Estimates for ideal, clean interfaces

[ML-predicted r2SCAN+rVV10] trigonal Sb₂Te (0001) on orthorhombic PtGe (101): work of separation = 1.16 J/m^2
[ML-predicted r2SCAN+rVV10] Fd-3m NdPt2(100) on F-43m VFeSb(110) (remark: this method failed a lab check: work of separation): work of separation = 2.93 J/m^2
[ML-predicted r2SCAN+rVV10] trigonal Tm₂O₂S (0001) on cubic FeSi (100): work of separation = 1.75 J/m^2
[ML-predicted r2SCAN+rVV10] Be(0001) on Si-ended La2SiO5(010) (X1 oxyorthosilicate structure) (remark: this method failed a lab check: a work of adhesion's change between two substrates): work of separation = 0.77 J/m^2